Cr on Ga's site in ZnGa2S4 in I-4 (in the growth that favours it most) was studied in ML-r2SCAN with HSE06 band edges (remark: further charges may be stable), where its formation energy ΔEf with the Fermi level at the center of the bandgap equals 1.4 eV.